{"formula": "ordered Ta0.5Nb0.5C", "sg": "Fd-3m, no. 227", "xc": "ML-r²SCAN, from the Fermi surface", "average plasma frequency [eV]": 6.84}
{"formula": "HfOs on InGaP2(110)", "xc": "ML-r²SCAN", "interfacial energy [J/m²]": 0.71}
{"formula": "Ge11H14ClNO2", "sg": "P21", "xc": "ML-r²SCAN+rVV10", "effective mass (holes) [m₀]": 2.34}
{"formula": "ordered K0.75Li0.25VCdO4", "sg": "Pmm2, no. 25", "xc": "ML-r²SCAN+U", "heat of formation [eV/atom]": -2.16}
{"formula": "Cu2HgBeO5", "sg": "C2/m, no. 12", "case": "at 300 K", "xc": "ML-r²SCAN+rVV10", "κ_lat without phonon-isotope scattering [W/mK]": 8.5}
{"formula": "Ga2(Bi3O7)(OH)", "sg": "Pnma, no. 62", "case": "(103)-oriented surface, from the bulk band edges", "xc": "ML-HSE", "ionization energy [eV]": 6.43}
{"formula": "Ti2Ni2Ag (201)", "sg": "P4/mbm, no. 127", "xc": "ML-RPBE", "Ead of N using RPBE [eV]": -1.44}
{"formula": "amorphous B11Co72Ta17", "xc": "ML-r²SCAN", "remark": "a learned potential made the glass", "formation energy relative to the pure elements [eV/atom]": 0.02}
{"formula": "Ba3Ti2Y6O16", "sg": "P1, no. 1", "xc": "ML-r²SCAN", "remark": "without LO-TO splitting", "highest-frequency Γ mode without LO–TO splitting [cm⁻¹]": 739}
{"formula": "LuCrO3", "sg": "Pnma, no. 62", "xc": "ML-r²SCAN+U", "average electron effective mass [m₀]": 1.50}
{"formula": "Ba2LaBiO6", "sg": "C2/m, no. 12", "xc": "ML-r²SCAN", "high-frequency dielectric constant ε∞ (r2SCAN)": 4.41}
{"formula": "Nb3GaRh (021)", "sg": "Cmmm, no. 65", "xc": "ML-r²SCAN", "E_surf [J/m²]": 2.35}
{"formula": "TiIrPt2", "sg": "P4/mmm", "xc": "ML-r²SCAN", "estimated energy gap [eV]": 0.00}
{"formula": "amorphous Al2O3/Pb3Ta interface", "xc": "ML-r²SCAN", "remark": "a learned potential made the glass", "unrelaxed interfacial separation energy per unit area [J/m²]": 0.27}
{"formula": "FeAl6(111) (Cmcm) on a ZnS(110) (F-43m) substrate", "xc": "ML-r²SCAN+rVV10 with HSE06 band edges", "remark": "this method failed a lab check", "Schottky barrier to the conduction band [eV]": 1.32}
{"formula": "Zr2NiTi3 (10-14)", "sg": "R-3m, no. 166", "xc": "ML-r²SCAN", "E_surf [J/m²]": 2.00}
{"formula": "BeNiO2 (10-1)", "sg": "C2/m, no. 12", "xc": "ML-r²SCAN", "ionization energy [eV]": 5.02}
{"formula": "MgZnSnF6", "sg": "P312", "case": "F vacancy", "xc": "ML-r²SCAN with HSE06 band edges", "remark": "further charges may be stable", "transition level ε(0/+1) measured from the VBM [eV]": 3.37}
{"formula": "SrZnS2", "sg": "Cmc21, no. 36", "xc": "ML-r²SCAN and r²SCAN+rVV10", "static k value": 11.8}
{"formula": "Mo3PC", "sg": "Cmcm", "xc": "ML-r²SCAN", "G [GPa]": 114}
{"formula": "Sc2Si3 (011)", "sg": "Immm, no. 71", "xc": "ML-RPBE", "Ead of N using RPBE [eV]": -0.80}
{"formula": "In0.5Al0.125Ga0.375As–In0.1875Ga0.8125As heterointerface, coherently strained to (001)-oriented In0.625Al0.375As", "xc": "ML-HSE06 + SOC", "remark": "this method failed a lab check", "band offset VBM(In0.5Al0.125Ga0.375As) − VBM(In0.1875Ga0.8125As) [eV]": -0.19}
{"formula": "C2Zr3Fe5", "sg": "I4mm, no. 107", "xc": "ML-r²SCAN", "B0 [GPa]": 157}
{"formula": "NpIBr6 (101)", "sg": "C2/m, no. 12", "case": "from the bulk band edges", "xc": "ML-HSE", "ionization energy [eV]": 7.24}